Crystal & Symmetry & System & Method & Remark & Transition level above valence band (0/-1) [eV] \\
\hline
CsDyZnTe$_3$ & #63 & lithium-for-zinc substitution & ML-r2SCAN+rVV10 with HSE06 band edges & further charges may be stable; 4f levels left out & 0.06 \\
titanium disulfide (TiS$_2$) & #166 & interstitial titanium & ML-r2SCAN with HSE06 band edges & further charges may be stable & 0.74 \\